Estimates for ideal, clean interfaces

When Pt3Sn (111) bonded to ReO3 (110) is calculated with ML-r2SCAN+rVV10 (remark: this method has passed no lab check, and failed one on pairs that react), the W_sep is 0.6 J m-2.
When hcp Lu (10-10) deposited on fcc Co (100) is calculated with ML-r2SCAN+rVV10, the W_sep is 3.7 J m-2.
When α-W (110) deposited on antifluorite Rh2P (111) is calculated with ML-r2SCAN+rVV10, the W_sep is 3.8 J m-2.
We ran ML-r2SCAN+rVV10 on L12 HfIr3 (111) deposited on rock-salt LiF (100) (remark: this method failed a lab check: work of separation) and found that its W_sep is 0.7 J m-2.
When rutile IrO2 (100) deposited on cubic Laves phase YPt2 (110) is calculated with ML-r2SCAN+rVV10, the W_sep is 3.8 J m-2.
When cubic Nb3Al2C (110) deposited on B2 VTc (110) is calculated with ML-r2SCAN+rVV10, the W_sep is 4.3 J m-2.
When tetragonal CoSn2 (100) deposited on orthorhombic SrSn (010) is calculated with ML-r2SCAN+rVV10, the W_sep is 1.1 J m-2.
We ran ML-r2SCAN+rVV10 on Pa-3 MgSe2(100) on R-3m CuRhO2(10-14) and found that its W_sep is 1.4 J m-2.